amorphous Si79Ca21 oxynitride with 10% N was studied in ML-r²SCAN (remark: a learned potential made the glass), where its static relative permittivity equals 6.28.